Estimated by a model fitted to DFT

ML-estimated HSE06 predicts that Cl on the Se site next to a Cu interstitial defect in cubic ZnSe has a pairing energy (E_F = E_v + E_g/2, energy cost of separating the pair) of -0.28 eV.
ML-r2SCAN predicts that interstitial H diffusion in α-quartz SiO2 (singly positive) has a migration barrier of 0.43 eV.
surrogate HSE06 predicts that Br on the O site next to Te on the O site in B1 MgO has a pairing energy (Br_O (q = +1) + Te_O (q = +1) ⇌ (Br_O–Te_O) (q = +2), energy cost of separating the pair) of 0.19 eV.
ML-predicted HSE06 predicts that Ag on the Al site next to Ti on the Al site in wurtzite AlN (P63mc) has a pairing energy (Ag_Al (q = -2) + Ti_Al (q = +1) ⇌ (Ag_Al–Ti_Al) (q = -1), energy cost of separating the pair) of 1.31 eV.
surrogate HSE06 gives Be migration by the interstitial mechanism in Si (Fd-3m) (diamond-cubic, charge 0) a migration barrier of 0.56 eV.
surrogate HSE06 gives Sb on the Si site next to W on the Ge site in zinc-blende SiGe (F-43m) (chemically ordered alloy) a pairing energy (p-type limit, E_F = E_v, energy cost of separating the pair) of -0.56 eV.
ML-estimated HSE06 gives interstitial Cu next to interstitial F in C (Fd-3m) a pairing energy (neutral pair from neutral constituents, energy cost of separating the pair) of 5.12 eV.
ML-predicted r2SCAN predicts that interstitial Nb diffusion in bixbyite Y2O3 (doubly positive) has a migration barrier of 2.01 eV.
ML-HSE06 gives Cl on the O site next to Sn on the Ti site in anatase (TiO2) a pairing energy (neutral pair from neutral constituents, energy cost of separating the pair) of -0.03 eV.
estimated HSE06 predicts that Ti migration by the vacancy mechanism in ZnS (F-43m) (zinc-blende, on Zn's site, paired with a vacancy of Zn, charge 0) has a migration barrier of 1.55 eV.
ML-predicted HSE06 gives Mg on the Zr site next to a N interstitial defect in HfZrO4 (Pc) (chemically ordered alloy) (remark: shallow levels aren't counted) a (+1/0) level relative to the valence band maximum of 1.81 eV.
surrogate HSE06 predicts that Mo on the Ga site next to S on the O site in beta-Ga2O3 (remark: shallow levels aren't counted) has a (+1/0) level relative to the valence band maximum of 3.06 eV.
estimated HSE06 predicts that Cd on Hf's site next to I on O's site in monoclinic HfO2 (P21/c) (remark: shallow levels aren't counted) has a (−1/−3) level relative to the valence band maximum of 5.49 eV.
ML-r2SCAN gives P migration by the interstitial mechanism in MoS2 (P63/mmc) (bulk 2H, charge +5) a migration barrier of 1.73 eV.
estimated HSE06 predicts that a vacancy on the Al sublattice next to a C interstitial defect in corundum (Al2O3) (remark: shallow levels aren't counted) has a (−2/−3) level relative to the valence band maximum of 5.77 eV.
ML-predicted HSE06 gives Fe on the Ga site next to a Cl interstitial defect in wurtzite GaN (remark: shallow levels aren't counted) an acceptor ionization energy (0/−1) of 2.78 eV.